# Machine-learning estimates (not simulated directly)

ML-r²SCAN+rVV10 run on melt-quenched amorphous Si–As–Te–Se (8 at.% Si, 20 at.% As, 61 at.% Te and 11 at.% Se) (remark: a learned potential made the glass) finished: elastic modulus (E) = 18 GPa
ML-DFT-r2SCAN run on amorphous W48Ta33N13Co6 (remark: a learned potential made the glass; the modulus is about 15% above a fully relaxed glass's) finished: elastic modulus (E) = 210 GPa
ML-r²SCAN+rVV10 run on amorphous Al44Hf39Si17 oxide (remark: a learned potential made the glass) finished: elastic modulus (E) = 134 GPa
ML-r²SCAN+rVV10 run on amorphous Ta53Bi47 oxide (remark: a learned potential made the glass) finished: elastic modulus (E) = 68 GPa
ML-r²SCAN+rVV10 run on amorphous Si88Zr12 oxynitride with 7% N (remark: a learned potential made the glass) finished: elastic modulus (E) = 76 GPa
ML-DFT-r2SCAN run on a-Ti–Ni–P (60 at.% Ti, 14 at.% Ni and 26 at.% P) (remark: a learned potential made the glass; the modulus is about 15% above a fully relaxed glass's) finished: elastic modulus (E) = 149 GPa
ML-r²SCAN+rVV10 run on melt-quenched amorphous Ti0.44Ta0.26Si0.26Hf0.04Ox (remark: a learned potential made the glass) finished: elastic modulus (E) = 89 GPa
ML-DFT-r2SCAN run on a-Co–Fe–Zr (42 at.% Co, 37 at.% Fe and 21 at.% Zr) (remark: a learned potential made the glass; the modulus is about 15% above a fully relaxed glass's) finished: elastic modulus (E) = 130 GPa
ML-r²SCAN+rVV10 run on amorphous Si61La25Hf14 oxide (remark: a learned potential made the glass) finished: elastic modulus (E) = 76 GPa
ML-r²SCAN+rVV10 run on amorphous Nb45Ge29Cu26 oxide (remark: a learned potential made the glass) finished: elastic modulus (E) = 66 GPa
ML-r²SCAN+rVV10 run on amorphous La76Si24 oxynitride with 41% N (remark: a learned potential made the glass) finished: elastic modulus (E) = 82 GPa
ML-DFT-r2SCAN run on amorphous Fe83B13Ge4 (remark: a learned potential made the glass; the modulus is about 15% above a fully relaxed glass's) finished: elastic modulus (E) = 154 GPa